Surrogate-model predictions

- C (Fd-3m), Be on C's site next to interstitial Be: ML-estimated HSE06 hybrid DFT (remark: shallow levels aren't counted) (0/-1) CTL below the CBM 3.05 eV
- diamond-cubic germanium, (V(Ge) + Zn(Ge)) complex: ML-estimated HSE06 hybrid DFT (remark: shallow levels aren't counted) (0/-1) CTL below the CBM 0.69 eV
- rhombohedral perovskite lanthanum aluminum oxide, (Co(i) + V(O)) complex: ML-estimated HSE06 hybrid DFT (remark: shallow levels aren't counted) (+5/+4) CTL below the CBM 4.46 eV
- alpha-aluminium oxide, (Sb(Al) + B(Al)) complex: ML-estimated HSE06 hybrid DFT (remark: shallow levels aren't counted) (-2/-4) CTL below the CBM 0.46 eV
- wurtzite gallium(III) nitride, (Sc(Ga) + La(Ga)) complex: ML-predicted HSE06 hybrid DFT (remark: shallow levels aren't counted) (+1/0) CTL below the CBM 2.97 eV
- zinc-blende Si0.5Ge0.5 (F-43m), (Sb(Si) + K(Si)) complex, ordered alloy: surrogate HSE06 hybrid DFT (remark: shallow levels aren't counted) (+2/+1) CTL below the CBM 1.04 eV
- h-boron nitride (P63/mmc), (Sr(B) + C(N)) complex: ML-HSE06 hybrid DFT (remark: shallow levels aren't counted) (0/-1) CTL below the CBM 2.43 eV
- hexagonal La2O3 (P-3m1), Cu on La's site next to Si on La's site: surrogate HSE06 hybrid DFT (remark: shallow levels aren't counted) (0/-1) CTL below the CBM 3.51 eV
- β-carborundum, (Si(i) + Sb(Si)) complex: ML-HSE06 hybrid DFT (remark: shallow levels aren't counted) (+1/0) CTL below the CBM 0.13 eV
- zinc-blende GaAs (F-43m), As on Ga's site next to Lu on Ga's site: surrogate HSE06 hybrid DFT (remark: shallow levels aren't counted) (+1/0) CTL below the CBM 0.58 eV
- zinc-blende gallium(III) phosphide, (O(P) + F(P)) complex: ML-predicted HSE06 hybrid DFT (remark: shallow levels aren't counted) (+3/+2) CTL below the CBM 1.77 eV
- beta-trisilicon tetranitride (P63/m), (Re(Si) + K(Si)) complex: surrogate HSE06 hybrid DFT (remark: shallow levels aren't counted) (-1/-2) CTL below the CBM 3.09 eV
- HfSiO4 (I41/amd), Mn on Si's site next to N on O's site: ML-predicted HSE06 hybrid DFT (remark: shallow levels aren't counted) (+5/+4) CTL below the CBM 7 eV
- zinc-blende gallium(III) antimonide (F-43m), (Cl(Sb) + Be(Ga)) complex: estimated HSE06 hybrid DFT (remark: shallow levels aren't counted) (+1/0) CTL below the CBM 0.2 eV
- InGaZnO4 (P2/m), Ta on In's site next to a vacancy of O, an ordered alloy: ML-estimated HSE06 hybrid DFT (remark: shallow levels aren't counted) (+4/+2) CTL below the CBM 0.83 eV
- ferroelectric orthorhombic hafnium dioxide, (C(Hf) + As(O)) complex: surrogate HSE06 hybrid DFT (remark: shallow levels aren't counted) (-1/-3) CTL below the CBM 1.42 eV
- ZB indium(III) phosphide, (H(i) + Te(P)) complex: surrogate HSE06 hybrid DFT (remark: shallow levels aren't counted) (+2/0) CTL below the CBM 0.54 eV
- quartz (silicon dioxide) (P3221), (Sr(Si) + Sn(Si)) complex: ML-HSE06 hybrid DFT (remark: shallow levels aren't counted) (0/-1) CTL below the CBM 4.98 eV
- α-quartz germanium oxide (P3121), (K(i) + V(O)) complex: estimated HSE06 hybrid DFT (remark: shallow levels aren't counted) (+1/-1) CTL below the CBM 0.77 eV
- sinoite (disilicon dinitride oxide), (Mg(Si) + Mg(Si)) complex: ML-predicted HSE06 hybrid DFT (remark: shallow levels aren't counted) (-2/-3) CTL below the CBM 3.62 eV
- wurtzite ZnO (P63mc), Na on Zn's site next to interstitial N: surrogate HSE06 hybrid DFT (remark: shallow levels aren't counted) (+2/+1) CTL below the CBM 2.48 eV
- molybdenite (molybdenum(IV) sulfide) (P63/mmc), (O(i) + Ge(Mo)) complex: ML-predicted HSE06 hybrid DFT (remark: shallow levels aren't counted) (-1/-2) CTL below the CBM 0.56 eV
- diamond cubic Si (Fd-3m), Pd on Si's site next to interstitial Fe: surrogate HSE06 hybrid DFT (remark: shallow levels aren't counted) (+1/0) CTL below the CBM 0.68 eV
- bixbyite indium sesquioxide, (Sc(In) + S(O)) complex: ML-estimated HSE06 hybrid DFT (remark: shallow levels aren't counted) (+4/+2) CTL below the CBM 1.7 eV